Machine-learning estimates for known or invented materials:

compound & symmetry & system & functional & remark & result \\
\hline
MoO$_6$Sc$_2$ & P4$_2$/mnm & Mo self-interstitial, in the growth that favours it most & ML-r²SCAN with HSE06 band edges & further charges may be stable & midgap formation energy -1.54 eV \\
In0.125Al0.875P/Si0.75Ge0.25 on InP(001) & - & - & ML-HSE06 + SOC & this method failed a lab check & VBO (In$_{0.125}$Al$_{0.875}$P − Si$_{0.75}$Ge$_{0.25}$) -0.74 eV \\